# Machine-learning estimates for real and hypothetical materials

Compound; Symmetry; Functional; Result
MoTeSe; #8; ML-DFT-HSE06; ε_inf 13.6
CrPtGeO6; #102; ML-DFT-HSE06; ε_inf 8.2
Ta2CoRhSn2; Pm; ML-DFT-r2SCAN; ε_inf 19.6
ZnSeS3; #62; ML-HSE06, on the structure from r2SCAN; ε_∞ (HSE06) 6.40
CsRb3Cu4Br12; C2/m; ML-DFT-HSE06; ε_inf 4.11
Tm2CuS2O14Te2; #2; ML-r2SCAN and HSE06; ε_inf 3.26
Bi16O25; I-42m; ML-HSE06, on the structure from HSEsol; ε_∞ (HSE06) 6.01
W4Zn4Na2SiO16F6; #2; ML-DFT-HSE06; ε_inf 3.34
BaSr3Ga2Nb2O12; P4/nmm; ML-DFT-r2SCAN; ε_inf 4.49
In2Te2Se; #109; ML-r2SCAN and r2SCAN+rVV10; ε_inf 6.08
CdCaO2; #166; ML-DFT-r2SCAN; electronic contribution to the dielectric constant from r2SCAN 4.22
KSiTe; #202; ML-DFT-HSE06; ε_inf 5.34
NaH; #225; ML-DFT-r2SCAN; ε_inf 2.76
InZnPSe; #160; ML-DFT-r2SCAN; ε_inf 7.98
AgCd2KCl4F2; #2; ML-DFT-HSE06; ε_inf 2.87
CaBaRb6Te5; #140; ML-r2SCAN and r2SCAN+rVV10; ε_inf 3.83
CaGe2O5; #15; ML-r2SCAN and r2SCAN+rVV10; ε_inf 3.55
GdO2; #12; ML-DFT-HSE06; ε_inf 3.85
GaIn5Mg2S11; #141; ML-DFT-r2SCAN; electronic contribution to the dielectric constant from r2SCAN 5.91
ThAl2YO5N; #26; ML-DFT-HSE06; ε_inf 4.44
In2CaSe3S; #1; ML-r2SCAN and r2SCAN+rVV10; ε_inf 5.59
SiPb3Se3O8; #12; ML-DFT-r2SCAN; electronic contribution to the dielectric constant from r2SCAN 4.76
InSe3; #1; ML-DFT-r2SCAN; ε_inf 7.74
Fe9VO3F24; #5; ML-r2SCAN+U and HSE06; ε_inf 2.83
Ti2Ir2SnTe; I-42d; ML-DFT-r2SCAN; electronic contribution to the dielectric constant from r2SCAN 17.5
Fe6S3Br4Cl2; C2/m; ML-r2SCAN and r2SCAN+rVV10; ε_inf 5.58
InMg6NaO8; #225; ML-DFT-r2SCAN; electronic contribution to the dielectric constant from r2SCAN 3.16
Ni2V7Fr3Se6O36; #12; ML-DFT-HSE06; ε_inf 3.43
K4Ho3Al3Si4O19; Pnma; ML-DFT-r2SCAN; ε_inf 2.76
K4CeAc3S8; R-3m; ML-r2SCAN and r2SCAN+rVV10; ε_inf 4.06
ZnBa2SbAs; #11; ML-r2SCAN and r2SCAN+rVV10; ε_inf 9.5
Ca8Ge7SiO24; P1; ML-DFT-HSE06; ε_inf 3.10